Compound  Space group  Theory  Estimated bandgap [eV]
C11H10BrNO2S  P-1  ML-HSE06  4.17